Neural-network predictions for materials that may not exist (not calculations)

With ML-r2SCAN, quasi-harmonic to first order, we obtain for NaSr7TiBC4N10 in P2 a mean linear thermal expansion coefficient at 300 K from r2SCAN of 13.0 ppm/K. With ML-r²SCAN, we obtain for Zr2C (zirconium carbide) in Pbcn a direction-averaged coefficient of linear thermal expansion (CLTE) at 300 K of 5.4 ppm/K. Calculations on GaMo4N3 (gallium molybdenum nitride) in P63/mmc with ML-r2SCAN, quasi-harmonic to first order yield a mean linear thermal expansion coefficient at 300 K from r2SCAN of 7.0 ppm/K. With ML-r²SCAN, we obtain for intermetallic Mo3Sn in P63/mmc a direction-averaged coefficient of linear thermal expansion (CLTE) at 300 K of 7.2 ppm/K. Calculations on TiVSnC (titanium vanadium tin carbide) in Pm-3m with ML-r2SCAN, quasi-harmonic to first order yield a mean linear thermal expansion coefficient at 300 K from r2SCAN of 8.3 ppm/K. With ML-r2SCAN+rVV10, we obtain for BiAs2 (bismuth arsenide) in R-3m a direction-averaged coefficient of linear thermal expansion (CLTE) at 300 K of 11.0 ppm/K. With ML-r²SCAN, we obtain for YRhSi (yttrium rhodium silicide) in R-3m a direction-averaged coefficient of linear thermal expansion (CLTE) at 300 K of 9.3 ppm/K. Calculations on YSc3Cu2NiPt21 in P3m1 with ML-r2SCAN, quasi-harmonic to first order yield a mean linear thermal expansion coefficient at 300 K from r2SCAN of 9.6 ppm/K. Calculations on Ti3CrO in Pm-3m with ML-r2SCAN, quasi-harmonic to first order yield a mean linear thermal expansion coefficient at 300 K from r2SCAN of 8.3 ppm/K. Calculations on intermetallic ZrNi8 in I4/mmm with ML-r2SCAN, quasi-harmonic to first order yield a mean linear thermal expansion coefficient at 300 K from r2SCAN of 11.2 ppm/K. Calculations on K2EuWO4(AsO4) in Ibca with ML-r2SCAN, quasi-harmonic to first order yield a mean linear thermal expansion coefficient at 300 K from r2SCAN of 12.0 ppm/K. With ML-r2SCAN, quasi-harmonic to first order, we obtain for Ti2Ge3B10O25 in P21/c a mean linear thermal expansion coefficient at 300 K from r2SCAN of 3.4 ppm/K. Calculations on AlNbO4 (aluminum niobium oxide) in P42/m with ML-r2SCAN, quasi-harmonic to first order yield a mean linear thermal expansion coefficient at 300 K from r2SCAN of 2.8 ppm/K. Calculations on intermetallic ZrBe in P4/nmm with ML-r2SCAN, quasi-harmonic to first order yield a mean linear thermal expansion coefficient at 300 K from r2SCAN of 8.2 ppm/K. Calculations on YOBr in Pmmn with ML-r2SCAN, quasi-harmonic to first order yield a mean linear thermal expansion coefficient at 300 K from r2SCAN of 14.4 ppm/K. With ML-r2SCAN, quasi-harmonic to first order, we obtain for WMo2N3 (tungsten molybdenum nitride) in P63mc a mean linear thermal expansion coefficient at 300 K from r2SCAN of 4.7 ppm/K. With ML-r2SCAN, quasi-harmonic to first order, we obtain for α-KErW2O8 a mean linear thermal expansion coefficient at 300 K from r2SCAN of 10.0 ppm/K. With ML-r2SCAN+rVV10, quasi-harmonic to first order, we obtain for NaGaTe2 (sodium gallium telluride) in I4/mcm a mean linear thermal expansion coefficient at 300 K from r2SCAN of 29.2 ppm/K. Calculations on La4GeTe4 in C2/m with ML-r2SCAN+rVV10, quasi-harmonic to first order yield a mean linear thermal expansion coefficient at 300 K from r2SCAN of 10.7 ppm/K. With ML-r²SCAN, we obtain for MgCrO4 (magnesium chromium oxide) in I-4 a direction-averaged coefficient of linear thermal expansion (CLTE) at 300 K of 16.4 ppm/K. Calculations on ZrGa4C4 (zirconium gallium carbide) in P-3m1 with ML-r2SCAN, quasi-harmonic to first order yield a mean linear thermal expansion coefficient at 300 K from r2SCAN of 7.0 ppm/K. Calculations on intermetallic Sc6Fe16Cd7 in Fm-3m with ML-r2SCAN, quasi-harmonic to first order yield a mean linear thermal expansion coefficient at 300 K from r2SCAN of 11.3 ppm/K. Calculations on Ca2Zn5B4 (calcium zinc boride) in Fmmm with ML-r²SCAN yield a direction-averaged coefficient of linear thermal expansion (CLTE) at 300 K of 13.8 ppm/K. Calculations on Be3N2 in Ia-3d with ML-r2SCAN+rVV10 yield a direction-averaged coefficient of linear thermal expansion (CLTE) at 300 K of 7.3 ppm/K.